Estimates from a network trained on simulations for known or invented materials (not first-principles results):

ML-r2SCAN+U predicts that rhombohedral BaPd(PO4)2 in R-3, #148 has an effective hole mass of 4.3 m₀.